| compound | symmetry | system | theory | surface energy [J/m²] |
|---|---|---|---|---|
| KCaAlSb2 | P2/m, #10 | (011)-oriented surface | ML-r2SCAN | 0.4 |
| K2AgAu2 | F-43m, #216 | (111)-oriented surface | ML-r2SCAN | 0.2 |
| Bi2As2O5S | P-1, #2 | (010)-oriented surface | ML-r2SCAN+D4 | 0.3 |
| La2Co2Ge2N | C2/m | (312) surface | ML-r2SCAN | 1.1 |
| Zn2TaSn | P63/mmc | (21-30) surface | ML-r2SCAN | 1.2 |
| Ca3Ga2Si3O12 garnet | - | (110)-oriented surface | ML-r2SCAN | 1.8 |
| SmAgO2 | P2_1/c, #14 | (100)-oriented surface | ML-r2SCAN+U+rVV10 | 1.1 |
| CaSc2Ge | Cmcm, #63 | (010)-oriented surface | ML-r2SCAN | 0.5 |